Estimated by a model fitted to DFT

4H-SiC (P63mc), single Si vacancy next to the Si-on-C substitution / ML-estimated HSE06 (remark: shallow levels aren't counted) / -1/-2 level relative to the VBM 2.34 eV
diamond-cubic Ge (Fd-3m), Au_Ge-C_Ge complex / surrogate HSE06 (remark: shallow levels aren't counted) / transition level below conduction band (0/-1) 0.56 eV
α-Al2O3, Sc at a site normally held by Al next to N on the O sublattice / estimated HSE06 / pair binding energy at total charge +4 0.53 eV
alpha-SnO (P4/nmm), Na occupying one Sn site immediately neighbouring Sc occupying one Sn site / ML-predicted HSE06 (remark: shallow levels aren't counted) / 0/-2 charge-state transition energy above the VBM 0.54 eV